Surrogate-model predictions

diamond cubic Si, Ag_Si-Mn_Si complex
functional: ML-HSE06
binding energy for Ag_Si(0) + Mn_Si(+1) → Ag_Si–Mn_Si(+1): 1.11 eV

β-Ga2O3, nearest-neighbour pair of the Mn_Ga substitutional defect and Na on the Ga sublattice
functional: surrogate HSE06
remark: shallow levels aren't counted
position of the +2/+1 level above the VBM: 0.37 eV

SiC, Cd(Si) diffusing via V(Si) [+1], 4H
functional: ML-estimated HSE06
long-range migration barrier: 4.71 eV

monoclinic HfO2, complex of B in place of one Hf atom and a N_i interstitial
functional: ML-predicted HSE06
remark: shallow levels aren't counted
transition level above valence band (+4/+2): 0.6 eV

wurtzite GaN (space group P63mc), Mn on Ga's site next to P on Ga's site
functional: ML-estimated HSE06
binding energy with pair and constituents neutral: 2.39 eV

Al2O3 (space group C2/m), N migration by the interstitial mechanism, θ-phase, charge +3
functional: ML-r2SCAN
migration energy: 1.28 eV

cuprite Cu2O, interstitial vanadium complexed with Mg at the Cu position
functional: surrogate HSE06 hybrid DFT
pairing energy for neutral pair from neutral constituents (positive = bound): 1.13 eV

ZrO2, Ag on interstitial sites [+1], tetragonal
functional: estimated r2SCAN
hopping barrier for long-range diffusion: 1.63 eV

germanium, one Te atom in place of a host Ge atom and the C_Ge substitutional defect on neighbouring sites
functional: surrogate HSE06
binding energy for E_F pinned at the valence band's top: -0.21 eV

In0.5Ga0.5As, with In and Ga in alternate (001) planes (the real alloy is mostly random), Al on In's site next to P on Ga's site
functional: ML-HSE06
energy lowering upon pairing, Al_In(0) + P_Ga(0) → Al_In–P_Ga(0): 0.07 eV

diamond, mobile interstitial Cu with charge -1
functional: ML-predicted HSE06
rate-limiting migration barrier: 4.49 eV

zinc-blende InP, Ga_In-Fe_i pair
functional: estimated HSE06
binding energy (positive if they attract) (Ga_In(0) + Fe_i(+2) → Ga_In–Fe_i(+2)): 0.16 eV